Surrogate-model predictions for known or invented materials (not simulated directly):

ML-G0W0 with spin-orbit coupling predicts that Sb2Rh4Se9 (space group #4) has a predicted E_gap of 0.6 eV. ML-r2SCAN meta-GGA gives Hf3Ge5 (space group #123) a plasma energy ħω_p of 5.1 eV. ML-r2SCAN+rVV10 with HSE06 band edges gives a native Hf interstitial in Hf2GeS6 (space group #12) (in the growth that favours it most) (remark: further charges may be stable) an energy of defect formation with the Fermi level at the gap centre of -0.6 eV. ML-r2SCAN+rVV10 gives a neutral Se vacancy in PtGeSe (space group Pca21) (Se-rich) an E_form of 3.4 eV.